Q: What does ML-r2SCAN meta-GGA give for Mo2Cr3C2 in C2/c?
A: The bulk modulus (K) is 271 GPa.

Q: What does ML-r2SCAN meta-GGA give for LaNiCu4 in P-6m2?
A: The bulk modulus (K) is 118 GPa.